Approximate values: calculated results with some random noise added.

The segregation energy (from the interior of In0.25Ga0.75N) for O incorporated on the N sublattice at the In0.25Ga0.75N-on-GaN(0001) interface (2.85 x 10^14 cm^-2), according to approximate hybrid DFT (HSE06), is about 0.02 eV.
Our approximate hybrid DFT (HSE06) estimate of the transition level below conduction band (+1/0) for the manganese-calcium pair (Mn_Ga–Ca_Ga) in wurtzite GaN (P63mc) is 2.3 eV.
Result for Mo in Al at 750 K, approximate DFT (r2SCAN) level, free energy of segregation to grain boundaries: -0.37 eV.
Within the approximate hybrid DFT (HSE06) approximation, the binding energy (positive if they attract) (Al_Ti(0) + Y_Ti(+1) → Al_Ti–Y_Ti(+1)) for the yttrium-aluminum pair (Y_Ti–Al_Ti) in anatase TiO2 (I41/amd) (remark: the host may rearrange around Al_Ti–Y_Ti(+1); a lower state of Al_Ti–Y_Ti(+1) may be missing; the host may rearrange around Y_Ti(+1)) takes the value about 0.54 eV.
For migration of the potassium interstitial in ordered ferroelectric Hf0.5Zr0.5O2 (Pc, q = +1), we find the approximate DFT (r2SCAN) migration barrier (along [0 0 1]) to be about 1.4 eV.
Using approximate DFT (r2SCAN), we find that the metastable transition level above valence band (+2/+1) for the vacancy-carbon pair (V_P–C_P) in zinc-blende InP is 0.21 eV.
Note on Fe in place of Al or Ga at the interface of AlN on GaN(0001) (2.85×10¹⁴ per cm²): segregation energy (from the interior of AlN) with approximate hybrid DFT (HSE06) is about 0.01 eV.
The approximate hybrid DFT (HSE06) result for the top of the highest hop in which the guest moves of F migration by the vacancy mechanism in ZrO2 (P42/nmc, tetragonal, on O's site, paired with a vacancy of O, charge +1) (remark: At the highest saddle the closed shell isn't the lowest electronic state) is about 1.44 eV.
The approximate hybrid DFT (HSE06) binding energy (positive if they attract) (between neutral defects) for C on Si's site next to S on C's site in 4H-SiC (P63mc) (remark: C_Si–S_C can rearrange into a lower defect) is about 1.79 eV.
With the approximate r2SCAN with HSE06 band edges functional, the electron barrier for a NbN contact on Cd2SeTe(001) (remark: this method failed a lab check: a barrier's change between two contacts on one III–V crystal; this method failed a lab check: a barrier's change between two nitrides or other such compounds on Si or Ge) works out to -0.26 eV.
Approximate hybrid DFT (HSE06) puts the binding energy (positive if they attract) (between neutral defects) for the zinc-lanthanum pair (Zn_Al–La_Al) in alpha-Al2O3 at about 0.47 eV.
The free energy of segregation to grain boundaries that approximate DFT (r2SCAN) assigns to P-doped Mo at 600 K is -1.63 eV.
For reference, the approximate r2SCAN+rVV10 unrelaxed work of separation for monolayer SnS on IrO2(110) (remark: the sheet didn't stay whole) is 2.56 J/m².
For a bilayer with GeSe on top of InSe (remark: this method failed a lab check: barrier for holes), the approximate r2SCAN+rVV10 with HSE06 band edges hole barrier from the lower sheet into the upper is about -1.56 eV.
The short answer is that the approximate PBE0 transition level above valence band (+1/0) for the silicon-magnesium pair (Si_Al–Mg_Al) in 2H-AlN is 0.50 eV.
For migration of the argon interstitial in zinc-blende GaSb (F-43m, q = 0), the approximate hybrid DFT (HSE06) migration barrier (in all three dimensions) is about 1.59 eV.
Property: segregation energy (from the interior of Si); system: substitutional Al on Ge or Si sites at the Ge/Si(001) interface (1.69 x 10^14 cm^-2); approximate hybrid DFT (HSE06) value: about -0.67 eV.
